Machine-learning estimates, not calculations

{"formula": "CaWO4(101) [I41/a] deposited on Se(10-10) [P3121]", "xc": "estimated r2SCAN+rVV10", "work of separation [J/m²]": 0.4}